* InAlAs (In fraction 0.25)–GaAsSb (Sb fraction 0.4375) heterointerface (substrate: InP(001)): ML-HSE06 with spin–orbit coupling (remark: this method failed a lab check) conduction band offset ΔEc (positive if lower in the first layer) -0.36 eV
* (24̄1)-oriented triclinic La₈Gd₇IrO₂₄ surface [No. 2]: ML-r2SCAN γ_surf 1.07 J/m2
* LiAlSnS4 [I-4]: ML-r2SCAN and PBEsol+U static k value 7.8
* rhombohedral CuRhO₂(011̄2) on top of rhombohedral Sb₂Te₃(0001): ML-r2SCAN+rVV10 (remark: this method failed a lab check) work of interfacial separation 0.74 J/m2
* tetragonal Sr₂GeO₄ [No. 139], carriers: electrons: ML-HSE06 with spin-orbit coupling where it matters, over all directions me* 0.41 m_e
* Ag3In on ZnSe(001): ML-r2SCAN interface energy 0.52 J/m2
* In₀.₁₂₅Al₀.₁₈₇₅Ga₀.₆₈₇₅P–GaSb heterointerface (substrate: In₀.₂₈Al₀.₇₂As(001)): ML-HSE06 with spin–orbit coupling (remark: this method failed a lab check) valence band offset ΔEv (positive if lower in the second layer) -1.24 eV
* trigonal HfTi₂TaN₄ [No. 164]: ML-r2SCAN+rVV10 bulk modulus K 304 GPa